Note: every value here is a machine-learned estimate of the named method's result; none was calculated or measured. Some random noise has been added.

The estimated r2SCAN+rVV10 number for the interfacial work of separation of a layer of Ag(111) on a substrate of C49-type TiSi2(001) with 8.4e14 atoms/cm² of P sandwiched between them (remark: this method has passed no lab check, and failed one on pairs that react) is about 1.35 J/m2.
Estimated total vacancy-dopant binding energy for the vacancy-dopant cluster Sn2As2V in diamond-cubic Ge (remark: all defects neutral) (estimated DFT-HSE06): 3.92 eV.
Using estimated DFT-HSE06, we find that the trapping energy (energy released when the neutral cluster binds one more neutral interstitial) for the complex formed when an interstitial N atom joins the vacancy-centred Mg3V cluster in diamond cubic elemental silicon (Fd-3m) is about 4.35 eV.
As for an interface holding B at 5.6 atoms per nm² between Cu(001) and V2C(111) (remark: not checked against measurements), the relaxed separation work with estimated DFT-r2SCAN comes out at 3.4 J/m2.
Turning to YF3(111) coated with In(101), with 7.6 Cl atoms per square nanometre at the boundary (remark: not checked against measurements), the estimated DFT-r2SCAN work of separation after relaxation amounts to 0.37 J/m2.
With the estimated DFT-HSE06 functional, the pair binding energy (energy of the isolated neutral defects minus that of the neutral pair) for a defect pair in 1L WSe2 with the Cr adatom next to Al occupying one W site works out to 3.2 eV.
For a system consisting of the interface between Sn(100) and C54-type TiSi2(001) containing N at 3.4 atoms per nm² (remark: not checked against measurements), the estimated DFT-r2SCAN relaxed work of separation (cost per unit area of detaching the film, with the impurity on the more favourable face) is 0.90 J/m2.
Within estimated DFT-r2SCAN, the dopant segregation energy (positive if the dopant prefers the semiconductor interior to every interface site) for Bi on a host lattice site in the interfacial region of HfO2/Ge(001) (remark: an idealized interface; a learned potential made the glass) comes to -0.3 eV.
Based on estimated DFT-HSE06, the binding energy (positive if they attract) (between neutral defects) for the (La_Ge–Agᵢ) defect complex in zinc-blende Si₀.₅Ge₀.₅ (an ordered alloy) is estimated at 2.3 eV.
